- NaYO₂ (R3̄m), (112̄0) slab: ML-DFT (r2SCAN) ionization potential 4.44 eV
- La₂Mo₃O₁₂ (C2/c), (010) slab: ML-DFT (r2SCAN) ionization potential 7.79 eV
- Ba₂NiTeO₆ (Fm3̄m), (211) slab: ML-DFT (r2SCAN) ionization potential 4.80 eV
- SrIrVO₆ (C2), (001) slab: ML-DFT (r2SCAN) ionization potential 3.64 eV
- Ca3P2 (R-3c), (10-17) surface: ML-DFT (LDA) ionization potential 3.68 eV
- BaCaAlTaO6 (P4/nmm), (210) surface: ML-DFT (r2SCAN) ionization potential 5.24 eV
- RbAgO₂ (C2/m), (100) slab: ML-r2SCAN+U+rVV10 ionization potential 4.14 eV
- RbNa₂Sb₂RhS₈ (P3̄m1), (011̄2) slab: ML-r2SCAN+rVV10 ionization potential 5.19 eV
- KAc2SbSe2 (P-3m1), (11-20) surface: ML-r2SCAN+rVV10 ionization potential 3.80 eV
- BiSc3Sn12Se18 (R-3), (21-34) surface: ML-r2SCAN+rVV10 ionization potential 4.65 eV
- Cd2Al2Te5 (P-3m1), (0001) surface: ML-DFT (r2SCAN) ionization potential 4.66 eV
- MgIn₂S₄ (I4̄), (100) slab: ML-DFT (r2SCAN) ionization potential 6.56 eV
- CdSe₂O₇ (P2₁/c), (001) slab: ML-DFT (r2SCAN) ionization potential 8.58 eV
- Cs₂NpO₂S₂ (C2/m), (001) slab: ML-DFT (r2SCAN) ionization potential 3.66 eV
- CaCuGe₂O₆ (C2/c), (100) slab: ML-DFT (r2SCAN) ionization potential 6.06 eV
- Sr₂MgSi₆O₆N₆ (R3̄), (0001) slab: ML-DFT (r2SCAN) ionization potential 4.19 eV
- LiAlGe₂Se₄ (P2₁/c), (001) slab: ML-r2SCAN+rVV10 ionization potential 5.35 eV
- NaAgBa₂F₁₀·2H₂O (C2/m), (101̄) slab: ML-DFT (r2SCAN) ionization potential 7.31 eV
- KNbTeO6 (Imma), (211) surface: ML-DFT (r2SCAN) ionization potential 5.49 eV
- Ag₂GeO₃ (Aem2), (100) slab: ML-DFT (r2SCAN) ionization potential 5.93 eV
- Sr₂ZnCrO₆ (P2₁/c), (111̄) slab: ML-DFT (r2SCAN) ionization potential 5.63 eV
- Cd₂Ge₂Sb₃P (C2), (101) slab: ML-DFT (r2SCAN) ionization potential 4.85 eV
- Mg₅Zn₄O₉ (Cmc2₁), (130) slab: ML-DFT (r2SCAN) ionization potential 5.48 eV
- CdFeGaO₄ (P4/nnc), (100) slab: ML-DFT (r2SCAN) ionization potential 5.81 eV